Estimates, from a fitted model

# ML-estimated lattice constant c [Angstrom]; ML-estimated volume per atom V₀ [Å³ per atom]; ML-estimated melting temperature T_m [kelvins]; ML-estimated thermal conductivity k [W/mK]; ML-estimated bulk modulus B [GPa]
LaHO2 (R-3m, #166), 9.09 13.23 1500 4.33 75
Pd5CdZn (P4/mmm), 8.82 15.23 1400 62 153
Hf7Na2H18 (R-3, #148), 9.17 9.36 1300 22.7 81
NdIn1.42Cu0.58 (P63/mmc), 7.52 24.3 1300 12.8 66
K2Cd(SO3)2 (R-3m, #166), 14.53 15.45 1000 1.47 38.8
Cl4K2Yb (I4/mmm), 15.58 30.9 990 1.24 21.6
YbNi12B6 (R-3m, #166), 8.43 9.98 1700 23.1 207
TmGe3Rh5 (P63/m, #176), 3.815 15.43 1800 11.6 181
Ba2As3Zn3BrO12 (P63/m, #176), 8.95 15.29 1500 1.49 66
Ba2Ca3Ta4O15 (P-3m1, #164), 12.38 13.51 2000 1.54 121
AsRhS4 (I41md, #109), 8.94 20.0 960 6.4 43.1
BaSnC (P6/mmm, #191), 7.03 27.4 1400 5.8 42.0
Rb3ZnH5 (P4/ncc, #130), 10.05 20.7 650 1.58 12.5
RbAg2AsO4 (P3221, #154), 8.67 16.44 990 0.88 54
Re0.96Co0.04W7O24 (P4/nmm, #129), 5.96 14.05 1600 5.4 130
V15Ga2Se19 (R-3c, #167), 11.48 18.58 1600 2.21 83
SrZnSn (P63mc, #186), 8.42 27.4 1200 2.36 43.5
LiP5H5 (P6422, #181), 7.34 14.85 450 2.65 13.1
CaSb4O11 (P6322, #182), 11.71 12.43 1600 4.93 143
YAl8Ge3.15Au1.85 (P4/mmm, #123), 19.89 18.77 1200 13.1 88
LaYGa4 (P-6m2, #187), 4.902 22.2 1700 14.3 73
YAg2Ge2 (I4/mmm, #139), 10.83 19.38 1400 31.7 88
Sr3NbFeS7 (I4/mmm, #139), 8.98 22.9 1500 0.85 54
CaB2Ir2C (I4/mmm, #139), 9.82 12.61 2000 25.0 199